A fitted model's guesses for known or invented materials (not simulated directly):

With ML-DFT (r2SCAN), we obtain for NbY6Ge6 (P6/mmm) a highest plasma frequency of 2.80 eV.
With ML-DFT (r2SCAN), we obtain for InRu4Mn3 (Pmmm) a highest plasma frequency of 4.84 eV.
Calculations on Au2RhMg3 (P-3m1) with ML-DFT (r2SCAN) yield a highest plasma frequency of 6.67 eV.
With ML-DFT (r2SCAN), we obtain for SnZr4Si (P4/mcc) a highest plasma frequency of 3.87 eV.